Machine-learning estimates, not calculations

Crystal & Theory & Remark & Work of separation [J/m²] \\
\hline
hexagonal MgB$_{2}$(10$\bar{1}$1) on a cubic NbO(100) substrate & estimated r²SCAN+rVV10 & - & 3.45 \\
hexagonal Tc(10$\bar{1}$0) on a monoclinic Nb$_{6}$C$_{5}$(110) substrate & estimated r²SCAN+rVV10 & - & 4.92 \\
hexagonal SrAg$_{5}$(10$\bar{1}$0) on a hexagonal MoTe$_{2}$(0001) substrate & estimated r²SCAN+rVV10 & this method failed a lab check: work of separation & 0.89 \\
orthorhombic Ag$_{2}$O$_{3}$(010) on a cubic ZnS(110) substrate & estimated r²SCAN+rVV10 & - & 2.22 \\
Al(111)/Mo$_{2}$N(100) interface & estimated r²SCAN+rVV10 & this method has passed no lab check, and failed one on pairs that react & 2.84 \\
sodium selenide (110)/potassium hexachloroplatinate (100) interface & estimated r²SCAN+rVV10 & - & 0.41 \\
hexagonal LiO(0001) on a rhombohedral Ba$_{3}$Nb$_{2}$O$_{8}$(0001) substrate & estimated r²SCAN+rVV10 & - & 1.54 \\
tetragonal W$_{5}$Si$_{3}$(100) on an orthorhombic BaCl$_{2}$(100) substrate & estimated r²SCAN+rVV10 & this method failed a lab check: work of separation & 0.78 \\